Output of a DFT surrogate for real and hypothetical materials (not first-principles results):

Calculations on WTiZnRa<sub>3</sub>O<sub>9</sub> [#186] with ML-r2SCAN shifted to the HSE06 gap yield a ν<sub>d</sub> of 29.4. With ML-r2SCAN shifted to the HSE06 gap, we obtain for kononovite (NaMgSO<sub>4</sub>F) a ν<sub>d</sub> of 95. With ML-r2SCAN shifted to the HSE06 gap with spin–orbit coupling, we obtain for CaTl<sub>2</sub>P<sub>4</sub>O<sub>12</sub> [#5] a ν<sub>d</sub> of 41.3. With ML-r2SCAN+rVV10 shifted to the HSE06 gap, we obtain for CrBiCa<sub>2</sub>O<sub>6</sub> [#14] a ν<sub>d</sub> of 9.4. Calculations on Ge<sub>11</sub>H<sub>15</sub>NO<sub>3</sub> [#2] with ML-r2SCAN+rVV10 shifted to the HSE06 gap yield a ν<sub>d</sub> of 10.0. With ML-r2SCAN shifted to the HSE06 gap, we obtain for BeKIrBr6 [P-31c] a ν<sub>d</sub> of 18.6. With ML-r2SCAN+U shifted to the HSE06 gap, we obtain for ZnNiV4O12 [C2] a ν<sub>d</sub> of 17.6. Calculations on Ni<sub>2</sub>S<sub>3</sub>O<sub>10</sub> [#14] with ML-r2SCAN shifted to the HSE06 gap yield a ν<sub>d</sub> of 51.5.